Surrogate-model predictions

| Compound | Symmetry | System | Method | Remark | Result |
|---|---|---|---|---|---|
| α-Al2O3 | R-3c | Si on O's site next to Ti on Al's site | ML-HSE06 | shallow levels aren't counted | donor level (+/0) above E$_{v}$ 3.49 eV |
| 4H-silicon carbide | - | Cd–vacancy pair moving on the Si sublattice, q = 0 | estimated r²SCAN | - | migration barrier 4.8 eV |
| diamond cubic silicon | - | K–Zn complex (K$_{\mathrm{i}}$–Zn$_{\mathrm{Si}}$) | ML-estimated HSE06 | - | binding energy of the complex (Zn$_{\mathrm{Si}}^{0}$ + K$_{\mathrm{i}}^{+}$ -> (Zn$_{\mathrm{Si}}$-K$_{\mathrm{i}}$)$^{+}$, positive means attraction) 0.51 eV |
| ZrO2 | P42/nmc | Cl migration by the vacancy mechanism, tetragonal, on O's site, paired with a vacancy of O, charge +3 | ML-estimated r²SCAN | - | migration barrier 1.37 eV |